ML estimates for known or invented materials

TiAl3 (001)/cubic GaN (100) / ML-r²SCAN+rVV10 with HSE06 band edges (remark: this method failed a lab check) / electron barrier height: 0.90 eV